{"formula": "Y3Co8Sn4", "sg": "P63mc", "xc": "ML-r2SCAN", "optical reflectivity R at 650 nm [%]": 54}
{"formula": "hexagonal Mg6AgNi", "sg": "P-6m2", "xc": "ML-r2SCAN", "optical reflectivity R at 650 nm [%]": 71}
{"formula": "monoclinic Ca3Zn3Si", "sg": "C2/m", "xc": "ML-r2SCAN", "optical reflectivity R at 650 nm [%]": 53}
{"formula": "trigonal La9Sm3Mg28Pd16", "sg": "P3m1", "xc": "ML-r2SCAN", "optical reflectivity R at 650 nm [%]": 67}
{"formula": "tetragonal RuRh5", "sg": "P4/mmm", "xc": "ML-r2SCAN", "optical reflectivity R at 650 nm [%]": 82}
{"formula": "tetragonal HfSiMn", "sg": "P4/nmm", "xc": "ML-r²SCAN+rVV10", "optical reflectivity R at 650 nm [%]": 53}
{"formula": "orthorhombic Ba2Rh2Ge", "sg": "Fdd2", "xc": "ML-r2SCAN", "optical reflectivity R at 650 nm [%]": 49}
{"formula": "tetragonal Tc2TiNi2", "sg": "P4/mbm", "xc": "ML-r2SCAN", "optical reflectivity R at 650 nm [%]": 62}